At the ML-r²SCAN+rVV10 on a learned potential's paths level, Ag migration by the vacancy mechanism in Rb3NaAgI5 in P1 (charge: 1, path: the easiest) shows a migration barrier of 0.6 eV.

At the ML-r²SCAN+rVV10 level, monoclinic K2LaUTe4 in P21/m shows an estimated band gap of 0.4 eV.

According to ML-r²SCAN+rVV10, RbPH2Cl8 in P-1 has a mean electron mass of 2.6 electron masses.

At the ML-r2SCAN level, rhombohedral Ta2GaSiNi7 in R-3 shows a plasma frequency of 2.4 eV.

At the ML-r²SCAN+rVV10 level, Ba and Zn on each other's sites in BaZnS2 in P21/c (charge: 0) shows an energy to exchange two nearby atoms of 3.4 eV.

At the ML-r2SCAN level, Pt3Au7 in C2/m shows a bulk modulus of 185 GPa.

At the ML-r2SCAN level, amorphous Bi53Pb24Nb14W9 oxide (remark: a learned potential made the glass) shows a static dielectric constant of 25.

At the ML-r2SCAN level, Ca7Bi4Al4O7 in C2/c (at 300 K) shows an isotopically pure lattice thermal conductivity of 1.5 W/(m K).

At the ML-r2SCAN level, La3Hf on top of a-SiO2 (remark: a learned potential made the glass) shows a unrelaxed work of separation of 2.9 J/m².

According to ML-r2SCAN, a neutral titanium vacancy defect (v(Ti)) in rhombohedral Ti8Au6Al in R-3 (Ti-rich) has a defect formation energy of 1.8 eV.

At the ML-r²SCAN+rVV10 level, single-layer PtS2 on a Ru(0001) electrode shows a unrelaxed work of separation of 2.0 J/m².

According to ML-r2SCAN, monoclinic Rb16Hg7BeI8Br24(010) in Cm has a surface energy of 0.1 J/m².